## Li4Ce2H2O7 (C2/m)
ML-r2SCAN shifted to the HSE06 gap results
Abbe number Vd: 25

## CsRbTeF6 (P3)
ML-r2SCAN shifted to the HSE06 gap results
Abbe number Vd: 44

## YSnGaO5 (C2/c)
ML-r2SCAN shifted to the HSE06 gap results
Abbe number Vd: 41

## BaIn2TiF8 (P2/m)
ML-r2SCAN shifted to the HSE06 gap results
Abbe number Vd: 10

## KLuW2O8 (P-3m1)
ML-r2SCAN shifted to the HSE06 gap results
Abbe number Vd: 40

## LiAgSrCl4 (Imma)
ML-r2SCAN+U shifted to the HSE06 gap results
Abbe number Vd: 41

## Rb2TaSeCl5 (I4mm)
ML-r2SCAN+rVV10 shifted to the HSE06 gap results
Abbe number Vd: 12

## CsBi(SeO4)2 (R-3)
ML-r2SCAN shifted to the HSE06 gap results
Abbe number Vd: 33

## HgZnTi2O6 (R3)
ML-r2SCAN shifted to the HSE06 gap results
Abbe number Vd: 21

## LiPdB5O9 (R3)
ML-r2SCAN shifted to the HSE06 gap results
Abbe number Vd: 35

## Ba3SbBO3 (P6_3/mmc)
ML-r2SCAN shifted to the HSE06 gap results
Abbe number Vd: 8

## bismuth tantalate (P2/c)
ML-r2SCAN shifted to the HSE06 gap results
Abbe number Vd: 23

## C8H8CdN4S2 (C2/c)
ML-r2SCAN+rVV10 shifted to the HSE06 gap results
Abbe number Vd: 24

## calcium pyrovanadate (C2/m)
ML-r2SCAN shifted to the HSE06 gap results
Abbe number Vd: 24

## Ag2BaPa2O7 (I4/mmm)
ML-r2SCAN shifted to the HSE06 gap + spin-orbit coupling results
Abbe number Vd: 25

## Lu2ZrAgPO9 (C2/c)
ML-r2SCAN shifted to the HSE06 gap results
Abbe number Vd: 9